Compound & Space group & System & Theory & Remark & Result \\
\hline
Na$_2$SrMn$_8$Si$_2$O$_{18}$ & Pmna & - & ML-HSE06 hybrid DFT & - & estimated VBM–CBM gap 2.72 eV \\
SiO$_2$(001) [P4$_3$2$_1$2]/Al$_2$S$_3$(0001) [R$\bar{3}$c] junction & - & - & ML-r2SCAN+rVV10 with HSE06 band edges & - & valence band offset (film relative to the substrate) -2.30 eV \\
cubic GaSb(110)/orthorhombic MgB$_7$(001) junction & - & - & ML-r2SCAN+rVV10 with HSE06 band edges & - & valence band offset (film relative to the substrate) 1.04 eV \\
Sc$_2$TiAl$_3$ & Imma & - & ML-r2SCAN meta-GGA & - & plasma energy 2.64 eV \\
Cd(0001) bonded to α-silicon nitride-structured Si$_3$N$_4$(10$\bar{1}$0) & - & - & ML-r2SCAN+rVV10 & this method failed a lab check & interfacial cleavage energy 1.30 J m⁻² \\
amorphous SiO2/HfO2 with an oxide layer of 50% Sc and 50% Zr & - & - & ML-r2SCAN meta-GGA & a learned potential made the glass; this method failed a lab check; the HfO2 is largely crystalline & ΔV$_{th}$ -0.088 V \\
FrRbTlBr$_2$Cl & F$\bar{4}$3m & - & ML-r2SCAN+rVV10 & - & estimated VBM–CBM gap 3.80 eV \\
beta-AgAlO$_2$ & - & Mg-on-Al substitution (Mg$_\text{Al}$) & ML-DD-RSH-CAM & further charges may be stable & (+/0) charge transition level above the VBM 0.71 eV \\